Estimated by a model fitted to DFT

C substituting for O adjacent to an interstitial Fe atom in monoclinic hafnia (P2₁/c) was studied in ML-estimated HSE06 hybrid DFT, where its association energy for neutral pair from neutral constituents (positive if bound) equals 2.85 eV.

Within ML-predicted HSE06 hybrid DFT, Bi substituting for C adjacent to a vacant C site in 4H-silicon carbide (remark: shallow levels aren't counted) is found to have a (+2/+1) charge transition level above the VBM of 1.01 eV.